the CaF₂(111)/Bi₂Te₃(0001) heterojunction was studied in ML-r2SCAN+rVV10 with HSE06 band edges, where its VBM of CaF₂ relative to Bi₂Te₃ equals -4.32 eV.
The (010) surface of Cs2Sr3Bi4 (P21/c) was studied in ML-r2SCAN+rVV10, where its surface energy σ equals 0.48 J m⁻².
Within ML-DFT (r2SCAN), V_Cu[0] in Cu₂RuGa (P4/mmm) (Cu-rich limit) is found to have an energy of formation of 1.03 eV.
the Ba₀.₅Pb₀.₅Hf₀.₂₅Ti₀.₇₅O₃–PbTi₀.₇₅Sn₀.₂₅O₃ heterointerface, coherently strained to (001)-oriented PbTiO₃ was studied in an ML model of a dielectric-dependent hybrid+SOC (remark: this method failed a lab check), where its CBM of PbSn₀.₂₅Ti₀.₇₅O₃ relative to Ba₀.₅Pb₀.₅Hf₀.₂₅Ti₀.₇₅O₃ equals 0.12 eV.
Within ML-DFT (r2SCAN), the (101̄4) surface of Ag₆Sn (R3̄m) is found to have a WF of 4.30 eV.
BaSi₃ deposited on a-HfO₂ was studied in ML-DFT (r2SCAN) (remark: a learned potential made the glass; this method failed a lab check), where its Φ_m,eff equals 3.31 eV.
Au₅Sn on top of SiGe(110) was studied in ML-r2SCAN with HSE06 band edges (remark: this method failed a lab check), where its E_c − E_F at the interface equals 0.86 eV.
Sr₂CS₃ (Immm) was studied in ML-DFT (r2SCAN), where its high-frequency dielectric constant ε_∞ (r2SCAN) equals 4.18.